Estimates, from a fitted model

For each compound: ML-estimated linear coefficient of thermal expansion [×10⁻⁶ K⁻¹]; ML-estimated melting temperature T_m [kelvins]; ML-estimated polycrystalline bulk modulus [GPa]; ML-estimated heat of formation [eV/atom]
HfTa3O6, 5.6 2400 169 -2.89
P-62c CeCO3H, 13 1300 72 -2.29
Ti0.53Nb0.47, 8 1800 131 -0.04
YbCr2, 13 1400 84 0.06
KLuS1.6Se0.4, 15 1800 48.1 -2.09
Gd2Fe2W3O15, 6.6 1600 127 -2.52
RbAlSiO4, 12 1600 54 -3.15
Fe2N0.5724O0.0636C0.204, 15 1300 180 -0.08
Be3B2Si6O18, 3.5 1700 141 -3.07
YErS3, 11 1800 78 -2.35
HoCo2GeC, 10 1700 155 -0.52
Ti0.177Te0.708Cr0.112O0.0018, 16 1100 36.8 -0.51
Ag2CdSnSe4, 4.4 1100 45.4 -0.38
Fe10Li3Lu2O20, 9 1600 155 -2.12
Li2MgSiMo2C2, 10 1700 127 -0.25
Cu3Pb, 20 980 98 0.06
C2/m Ca2LaSbO6, 10 2300 133 -2.99
Lu2NGe2, 11 1800 117 -1.11
Sm1.71Si2Mg1.29, 12 1800 74 -0.68
CaTi3.5Fe0.5Cu3O12, 9 1700 212 -2.48
B2Mg3O12Si3, 7.1 1700 145 -3.09
Ni2Ta2O7, 7.9 2100 194 -2.42
Ni2W, 8 1900 254 -0.06
Tb4Hf3O12, 8 2700 169 -3.89
TbCoS3, 13 1500 89 -1.40
K3Na(TeO4)2, 26 1200 46.2 -1.68
Sr2ZnH6, 18 960 39.1 -0.44
Rb3Li16Tl3Mo2O20, 21 1100 64 -1.92
Hf3Si2Sn, 9 2200 140 -0.77
RbAlSi2O6, 10 1600 55 -3.14
CaFeSi1.9Ge0.1O6, 10 1600 120 -2.92
ZnPd5Se, 13 1300 143 -0.32